A fitted model's guesses for possibly hypothetical materials (not simulated directly)

Y(0001)–single-layer MoSSe (Se side down) interface
functional: ML-r2SCAN+rVV10 with HSE06 band edges
remark: this method failed a lab check
electron barrier: 0.6 eV

Mg-Pt-Sn compound Mg₃PtSn₅ (I4̄2m, No. 121)
functional: ML-r2SCAN
shear modulus: 14 GPa

RbLuO₂(0001) contacted by IrO₂(100)
functional: ML-r2SCAN+rVV10 with HSE06 band edges
remark: this method failed a lab check
electron barrier: 4.3 eV

ordered Mg₀.₇₅Hg₀.₂₅Se (P4̄3m, No. 215), Au at the Hg position
functional: ML-r2SCAN+rVV10 with HSE06 band edges
remark: further charges may be stable
transition level above valence band (0/-1): 1.2 eV

Mg(101̄0)–single-layer SnS₂ interface
functional: ML-r2SCAN+rVV10
unrelaxed work of separation: 7.2 J/m²

non-crystalline Si₀.₄₄Nb₀.₄₅Y₀.₁₁O₂.₁₇
functional: ML-HSE06
remark: a learned potential made the glass
estimated gap with tail states: 4.6 eV

BL ThS₂
functional: ML-r2SCAN+rVV10
remark: this method failed a lab check
work of separation: 0.35 J/m²

lithium zirconium vanadium oxide LiZrVO₅ (C2/c, No. 15)
functional: ML-HSE06
estimated band gap: 4.2 eV

ErH₂ contact to InAlAs₂(110)
functional: ML-r2SCAN with HSE06 band edges
remark: this method failed a lab check; 4f levels left out
electron barrier: 0.3 eV

B4 Be3 O16 Sc5 (P1, No. 1)
functional: ML-HSE06
estimated band gap: 1.7 eV

C12H24Br3O12Tb (R3)
functional: ML-r2SCAN+rVV10
hole mass: 9 m_e

amorphous Mo57La43 oxide
functional: ML-r2SCAN+rVV10
remark: a learned potential made the glass
formation energy: -2.9 eV/atom

Ni2TiSn (Fm-3m), (111) surface
functional: ML-r2SCAN+rVV10
work function: 4.8 eV

iron indium iridium oxide Fe₂InIrO₆ (P1, No. 1)
functional: ML-HSE06
estimated band gap: 1.6 eV

sodium aluminum fluoride Na₂AlF₅ (Immm, No. 71)
functional: ML-r2SCAN
hole mass: 7 m_e

Ge2 Mg1 O8 Sr3 (P3̄m1, No. 164)
functional: ML-r2SCAN
bulk modulus: 102 GPa